Output of a DFT surrogate (not calculations):

Formula & Method & Remark & eWF [eV] \\
\hline
amorphous Al2O3–Zr3Fe interface & ML-r²SCAN & a learned potential made the glass; this method failed a lab check & 3.6 \\